Estimates, from a fitted model

For each compound: ML-estimated E_g [eV]; ML-estimated compression modulus [gigapascals]
TeS3, 2.0 14.3
GeS0.4Se0.6, 1.3 38.4
ScAlTl10Pb2Se10, 1.1 22.6
Tl2GeS3, 2.1 20.7
Ag2HgSnS4, 1.4 49.3
In0.01TeGa0.99, 1.6 30.2
Sr2CdCu2(SSe)2, 2.0 54
Sr8Al10Co12O41, 1.8 136
Ba0.98La2Sr0.02CuO5, 2.2 110
Fe0.4Zn0.6Se, 1.8 55
Cu2Pb0.94Sr0.06O2, 1.9 54
Sn1.96Te0.04SbS2I3, 1.6 20.0
CoK8SeO8, 2.3 38.3
Nd2V2Rh2O11, 1.6 128
MnH2ClO5, 3.1 26.0
BaTl4Sn3I12, 1.8 16.4